Estimated by a model fitted to DFT

Within ML-estimated r2SCAN+rVV10, ErAs(100)/TiRu(100) is found to have an ideal work of separation of 2.83 J/m².